| Crystal | Space group | Case | Theory | Remark | Result |
|---|---|---|---|---|---|
| Bi0.5Y0.5ScO3–KNbO3 heterointerface grown on Ba0.5Pb0.5SnO3(001) | - | - | an ML model of a dielectric-dependent hybrid + SOC | this method failed a lab check | barrier height for electrons going from Y0.5Bi0.5ScO3 to KNbO3 -1.78 eV |
| hexagonal CdS (11-20) covered by Mg (10-11) | - | - | ML-r2SCAN+rVV10 with HSE06 band edges | this method failed a lab check | Schottky barrier Φn -0.05 eV |
| Zn2TeSe | I-42d | Zn vacancy | ML-r2SCAN+rVV10 with HSE06 band edges | further charges may be stable | E(+/0) - E_VBM 0.06 eV |
| lanthanum palladium silicide LaPd6Si3 | P4/mmm | (110) surface plane | ML-r2SCAN | - | surface formation energy 1.34 J/m^2 |